ML estimates for known or invented materials:

[ML-r²SCAN] MgHoGa3O7 (Cmm2, #35) (remark: 4f levels left out): predicted lowest direct bandgap = 3.6 eV